# Learned estimates of DFT results for materials that may not exist

[ML-RPBE] HfGa2 (Cmmm), (100) surface: adsorption energy of atomic hydrogen at the GGA-RPBE level = 0.0 eV
[ML-RPBE] Mg₂RhGe(21-31) surface (No. 160): energy of adsorption of CO (GGA-RPBE) = -1.2 eV
[an ML model of the study of adsorption in HSE06 (starting from r2SCAN's structures)] tantalum hemicarbide(11-21) surface (No. 162): energy of adsorption of OH from the Heyd–Scuseria–Ernzerhof (HSE06) functional = -2.2 eV
[ML-RPBE] PdPtB(210) surface (No. 31): adsorption energy of atomic hydrogen at the GGA-RPBE level = -0.3 eV
[ML-r²SCAN] ZrCuSiBi(110) surface (No. 129): r²SCAN ΔE_ads(H) = -0.6 eV
[an ML model of the study of adsorption in HSE06+D4 (starting from r2SCAN's structures)] Sc₄ZnN₂(130) surface (No. 63): adsorption energy of chlorine from HSE06 with the D4 dispersion correction = -3.2 eV
[ML-RPBE] YOs4P2 (Pnnm), (001) surface: adsorption energy of atomic hydrogen at the GGA-RPBE level = -0.8 eV
[ML-RPBE] Ta₃Cr₂Sb₇As₃(20-25) surface (No. 166): adsorption energy of atomic oxygen at the GGA-RPBE level = -0.4 eV